According to ML-r2SCAN+rVV10, Cl4CsNp (#14) has a net moment of 0.64 μB per atom.